Machine-learning estimates (not first-principles results)

With ML-r²SCAN+rVV10, we obtain for orthorhombic La<sub>2</sub>GeS<sub>4</sub> in No. 63 an E<sub>form</sub> of -1.78 eV per atom.